Q: What does ML-PBE0 give for cubic Hg<sub>7</sub>LaF<sub>16</sub> in Fm-3m?
A: The formation energy from the elements is -1.85 eV/atom.

Q: What does ML-DFT-r2SCAN give for Mg8AlGe2 in C2/m?
A: The formation energy from the elements is -0.06 eV/atom.

Q: What does ML-DFT-r2SCAN give for ThCr2Si2-type Ir2PrSi2?
A: The formation energy from the elements is -1.13 eV/atom.

Task: estimate the ML-r²SCAN+rVV10 result for triclinic C<sub>16</sub>H<sub>14</sub>N<sub>4</sub>La<sub>5</sub> in P-1.
Answer: formation energy from the elements -0.40 eV/atom

Q: What does ML-r²SCAN+rVV10 give for In2TeCl in Pmmn?
A: The formation energy from the elements is -0.62 eV/atom.

Q: What does ML-DFT-r2SCAN give for tetragonal Fe<sub>5</sub>BiAs<sub>2</sub>Pd<sub>8</sub> in I4/mmm?
A: The formation energy from the elements is -0.15 eV/atom.

Q: What does ML-DFT-r2SCAN give for orthorhombic V<sub>6</sub>CoPt<sub>5</sub> in Immm?
A: The formation energy from the elements is -0.54 eV/atom.

Task: estimate the ML-r²SCAN+rVV10 result for trigonal YAgGeTe<sub>3</sub> in P3<sub>1</sub>12.
Answer: formation energy from the elements -0.68 eV/atom